# Predictions of a model fitted to DFT for possibly hypothetical materials

According to ML-r2SCAN, AuInPtSc (F-43m) has a C44 of 54 GPa.
According to ML-r2SCAN, MnIr5 (Cmmm) has a C44 of 230 GPa.